formula	space group	system	method	remark	result
Ce3Sb3TeSe2	P4/nmm	-	ML-r²SCAN+rVV10	-	ħω_p 3.40 eV
Al8 Cs1 Mg4 P3 Te12	I$\bar{4}$	-	ML-r²SCAN+rVV10	without LO-TO splitting	highest optical phonon frequency at Γ 419 cm-1
Al1 Ge2 Ni1	R$\bar{3}$m	-	ML-DFT (r2SCAN)	-	enthalpy of formation -0.16 eV/atom
O8 Sn3 Zr1	Cmmm	-	ML-DFT (r2SCAN)	-	B$_0$ 211 GPa
Hf2 N5 Ta2	C2/m	-	ML-DFT (r2SCAN)	-	B$_0$ 266 GPa
Al2 Mn1 Mo1 O6	C2/c	at 300 K	ML-r²SCAN+U	-	lattice thermal conductivity without isotope scattering 10.9 W m⁻¹ K⁻¹
In	I4/mmm	dilute limit of Pt doping	ML-DFT (r2SCAN)	-	heat of solution ΔH$_{sol}$ from the pure element -0.41 eV
Dy1 O6 Sr2 V1	P2$_1$/c	strontium-on-dysprosium antisite defect (Sr$_{\mathrm{Dy}}$)	ML-r²SCAN with HSE06 band edges	further charges may be stable; 4f levels left out	trap level E$_t$ − E$_v$ (0/-) 0.86 eV
a-La$_{26.4}$Al$_{11.6}$B$_2$O$_{60}$	-	-	ML-r²SCAN+rVV10	a learned potential made the glass	modulus of elasticity in tension 84 GPa
Fd-3m ZrMo2(111) on P-3m1 HfSe2(0001)	-	-	ML-r²SCAN+rVV10 with HSE06 band edges	this method failed a lab check	n-type Schottky barrier height 0.18 eV
Pt1 Se2	R$\bar{3}$m	-	ML-DFT (r2SCAN)	-	r2SCAN high-frequency relative permittivity 14.6
I1 In3 O4	C2	-	ML-r²SCAN+rVV10	-	rigidity modulus 30.3 GPa
Au1 Ga2 Zn6	Immm	-	ML-DFT (r2SCAN)	-	rigidity modulus 23.3 GPa
Ti	P63/mmc	dilute Ga solute	ML-DFT (r2SCAN)	-	heat of solution ΔH$_{sol}$ from the pure element -1.15 eV
amorphous Si65Al29Y6 oxynitride with 37% N	-	-	an ML model of a learned potential	-	mass density (ρ) 2.91 g/cm^3
cobalt-tungsten-silicon amorphous alloy (81 at.% Co, 5 at.% W and 14 at.% Si)	-	-	ML-DFT (r2SCAN)	a learned potential made the glass; the modulus is about 15% above a fully relaxed glass's	modulus of elasticity in tension 172 GPa